Surrogate-model predictions

* β-Ga2O3, complex of substitutional B on the Ga sublattice and Sr at a Ga site: surrogate HSE06 (remark: shallow levels aren't counted) ε(+1/0) − E_V 0.69 eV
* HfSiO4 (I41/amd), single Fe interstitial as a nearest neighbour of substitutional Sb on the Si site: estimated HSE06 (remark: shallow levels aren't counted) transition level above valence band (+1/0) 4.61 eV
* 4H-SiC, nearest-neighbour configuration of the Cu interstitial and Cl substituting for C: ML-predicted HSE06 (remark: shallow levels aren't counted) thermodynamic +4/+2 level above the valence band 0.87 eV
* baddeleyite-type HfO2, complex of Mo in place of one Hf atom and a vacant O site: surrogate HSE06 (remark: shallow levels aren't counted) transition level above valence band (+3/+2) 2.72 eV
* hexagonal GaN, O in place of one N atom paired with a Li interstitial: ML-estimated HSE06 (remark: shallow levels aren't counted) ε(+2/0) referenced to the valence band edge 3.09 eV
* wurtzite AlN (P63mc), Mg replacing an Al atom paired with interstitial Cl: ML-estimated HSE06 (remark: shallow levels aren't counted) -1/-2 level relative to the VBM 3.81 eV
* α-quartz SiO2 (P3221), first-neighbour pair formed by a single O interstitial and Al at a site normally held by Si: ML-HSE06 (remark: shallow levels aren't counted) transition level above valence band (+2/+1) 0.24 eV
* α-Al2O3, Fe at a site normally held by Al in the first coordination shell of La substituting for Al: surrogate HSE06 (remark: shallow levels aren't counted) transition level above valence band (+2/+1) 0.59 eV
* Si-I, Pd-on-Si substitution and an extra F atom between lattice sites side by side: ML-estimated HSE06 (remark: shallow levels aren't counted) transition level above valence band (0/-1) 0.87 eV
* m-ZrO2, S-on-O substitution and Nb on the Zr sublattice on neighbouring sites: ML-predicted HSE06 (remark: shallow levels aren't counted) transition level above valence band (+3/+1) 1.73 eV